Task: estimate the ML-r2SCAN meta-GGA result for tetragonal InMoTi$_2$ in #123.
Answer: single-crystal elastic constant C44 62.9 GPa

Task: estimate the ML-r2SCAN+rVV10 result for cubic RuY$_3$Br$_3$ in #214.
Answer: single-crystal elastic constant C44 17.4 GPa

Q: What does ML-r2SCAN meta-GGA give for GaNbWO in P4mm?
A: The single-crystal elastic constant C44 is 86.9 GPa.

Q: What does ML-r2SCAN meta-GGA give for orthorhombic GaB$_4$Rh$_4$N$_4$ in #47?
A: The single-crystal elastic constant C44 is 61.0 GPa.